# Learned estimates of DFT results for materials that may not exist (not first-principles results)

RbTmO2(0001) grown on Ag3AsSe3(11-20) by ML-r²SCAN+rVV10 (remark: this method failed a lab check) → work of separation 0.39 J/m^2
Zr2Ru3 (Cmce) by ML-r2SCAN meta-GGA → ħω_p 3.27 eV
Bi3Sb2S2 (P63/mmc) by ML-r²SCAN+rVV10 → ħω_p 2.68 eV
LaMn2Ge2 (I4/mmm) by ML-r2SCAN meta-GGA → estimated Eg 0.00 eV